## InGa6 (P4/nbm)
ML-r2SCAN results
ω_p: 6.39 eV